Estimates, from a fitted model

For each compound: ML-estimated forbidden gap [electron volts]; ML-estimated formation enthalpy [eV/atom]; ML-estimated compression modulus [GPa]; ML-estimated static dielectric constant
Fe2Si0.15Ge0.85S4, 1.13 -0.55 63 13
ErBiO3, 2.90 -2.56 89 32
Li3Nb9(TeO8)4, 3.37 -2.37 82 42
SnAu2Se3F2, 1.48 -0.71 29.6 16
CrFeLa0.08Bi1.92O6, 2.04 -1.71 113 49
KEuTi2O6, 2.73 -3.26 169 110
Sr3N2 (R-3c), 1.00 -0.71 61 18
Ta2GeO6, 2.94 -2.68 142 54
Cs2Pt(NO3)6, 2.80 -0.57 17.1 4.8
InGePSe, 1.13 -0.37 37.2 13
MnCo(PSe3)2, 1.64 -0.40 34.1 11
NaNbTl2Se4, 1.86 -0.75 21.9 17
Be(ScS2)2, 2.47 -1.90 87 15
Ba3BiIrO6, 1.39 -2.16 94 19
Ba0.5TaO3, 3.65 -3.24 133 51
BaZrSeS2, 1.65 -2.05 67 60
Al0.1Cd0.81Sb0.19Te0.9, 1.22 -0.43 35.4 13
Mn(ClO3)2, 3.44 -0.40 15.0 5.7
Rb3Co3Ge7Se20, 1.74 -0.57 23.4 10
AgPHgSe4, 1.73 -0.21 35.9 14
Ge0.16Sn0.84S, 1.28 -0.48 33.6 30
CsInSi2S6, 3.19 -1.02 22.9 9
RbZrCu0.97Ag0.03Se3, 0.91 -1.27 37.0 44
KMnS4P, 2.90 -0.92 22.7 8
SrCa5Bi4, 0.70 -0.99 34.4 18
Sb2S0.04Se2.96, 1.15 -0.26 30.0 80
Al0.92Mn0.08N, 5.01 -1.58 204 10
Sn0.3Ca0.7Se, 1.86 -1.65 48.3 26
DySnSe3, 1.03 -1.25 47.6 19
Bi0.46Sb1.54Se2.7S0.3, 0.99 -0.26 34.2 100
TaCdPO2, 1.43 -1.80 137 38
Eu4Nb2(S2O7)3, 2.47 -2.36 59 12